Crystal & Space group & Functional & Remark & Result \\
\hline
a-(SiO$_{2}$)$_{0.649}$(La$_{2}$O$_{3}$)$_{0.243}$(Ta$_{2}$O$_{5}$)$_{0.108}$ & - & ML-r²SCAN & a learned potential made the glass & predicted band gap including tail states 4.28 eV \\
NdSb3Te6 & P21/m & ML-HSE06 & 4f levels left out & predicted band gap 0.68 eV \\